These calculated values have been blurred a little, so none is exact.

Going by approximate r2SCAN, the migration barrier (within the (0 0 1) plane) for Ta migration by the interstitial mechanism in BeO (P63mc, wurtzite, charge +5) (remark: r2SCAN's barrier changed by +0.32 eV from the smaller supercell to the larger, so it may not be converged in the cell's size; In r2SCAN another form that isn't compact lies up to 0.2 eV below the one that the barrier counts from) should be 1.83 eV.
We report the approximate HSE06 transition level above valence band (-1/-3) for a pair made of a Ga atom occupying a Zr lattice site and a Si atom occupying a Zr lattice site in monoclinic ZrO2 (remark: some electrons of Ga_Zr–Si_Zr(-3) may be the host's own; the host may rearrange around Ga_Zr–Si_Zr(-3)) as about 4.80 eV.
Going by approximate r²SCAN+rVV10, the unrelaxed work of separation for a ruthenium(11-20) contact to 1L-ZrNCl should be 0.78 J/m².
Property: binding energy (positive if they attract) (between neutral defects); system: a pair made of a Mg atom occupying a Ga lattice site and a Si atom occupying a Ga lattice site in GaAs; approximate HSE06 value: about 0.96 eV.
For a vertical gallium selenide/HfSSe heterostructure of monolayers (remark: this method failed a lab check: barrier for holes), approximate r²SCAN+rVV10 with HSE06 band edges gives the hole barrier from the lower sheet into the upper as about -0.2 eV.
System: a Ba4Ta2O9(10-10) [P63/m]/scandium nitride (100) [Fm-3m] stack; functional: approximate r²SCAN+rVV10 with HSE06 band edges; conduction offset (film less substrate): 2.88 eV.
In the case of B on Ge's site next to In on Ge's site in diamond-cubic Ge (Fd-3m), the lowest energy found relative to the nearest pair (charge -2, 4.71 Å apart) from approximate r2SCAN is -0.14 eV.
Note that the approximate r²SCAN (VASP, on a learned potential's structure, coarse mesh) segregation energy per defect for a Σ = 5 (310) coincidence-site-lattice boundary in Mo with C occupying interstitial void 3 in a 2-fold cell is -2.57 eV.
Approximate HSE06 predicts the binding energy (positive if they attract) (between neutral defects) for a pair made of a Ca atom occupying a Ga lattice site and F at an interstitial site in GaN (remark: Ca_Ga–F_i(0) can rearrange into a lower defect; Ca_Ga–F_i can rearrange into a lower defect; F_i can rearrange into a lower defect) to be 0.9 eV.
The approximate r2SCAN functional places the free energy of segregation to grain boundaries for the Pt(Hf) alloy at 550 K at -0.13 eV.
Here the binding energy (positive if they attract) (F_O(+1) + N_O(0) → F_O–N_O(+1)) for a pair made of a F atom occupying an O lattice site and a N atom occupying an O lattice site in InGaZnO4 (#10, alloy with ordered site occupancy) is given by approximate r2SCAN as about 0.4 eV.
The approximate r2SCAN lowest energy found relative to the nearest pair (charge -1, 4.33 Å apart) for a pair made of a C atom occupying an O lattice site and a F atom occupying an O lattice site in bixbyite In2O3 (#206) is about 0.6 eV.
The approximate r2SCAN functional places the segregation energy (from the interior of Ge) for Bi in place of Ge at the interface of GaAs on Ge(001) (0.78×10¹⁴ per cm²) at about -0.09 eV.
The approximate HSE06 + SOC data give the shift of the electron barrier for B for Si in the film (site 7, with 4 Ti, 2 Ge and 2 Si as neighbours) at a contact of amorphous Ti0.33(Si,Ge)0.67 on Si0.5Ge0.5, sample 4 as 0.16 eV.
Result for V_O-mediated F_O diffusion in corundum Al2O3 (charge state +1) (remark: At the highest saddle the closed shell isn't the lowest electronic state), approximate r2SCAN level, migration barrier (in all three dimensions): about 5.0 eV.
With approximate HSE06, the binding energy (positive if they attract) (Y_Hf(+1) + Y_Hf(+1) → Y_Hf–Y_Hf(+2)) for a pair made of an Y atom occupying a Hf lattice site and an Y atom occupying a Hf lattice site in ordered Hf0.5Zr0.5O2 (#7, alloy with ordered site occupancy) (remark: the host may rearrange around Y_Hf–Y_Hf(+2); the host may rearrange around Y_Hf(+1)) is 0.26 eV.
Approximate HSE06 binding energy (positive if they attract) (Be_B(-1) + S_N(+1) → Be_B–S_N(0)) for a pair made of a Be atom occupying a B lattice site and a S atom occupying a N lattice site in c-BN: 0.59 eV.
Within the approximate r²SCAN+rVV10 with HSE06 band edges approximation, the conduction offset (film less substrate) for an Ag5SbS4(010) [Cmc21]/aluminum phosphide (110) [F-43m] stack takes the value about -0.2 eV.
